Properties predicted by machine learning for possibly hypothetical materials (not simulated directly):

Ge1 In1 [Cmmm, No. 65] | ML-r2SCAN | ρλ figure of merit along the worst transport axis: 20.2 ×10⁻¹⁶ Ω m²
Al3 Nb4 Sc1 [I4_1md, No. 109] | ML-r2SCAN | Young's modulus (Y): 142 GPa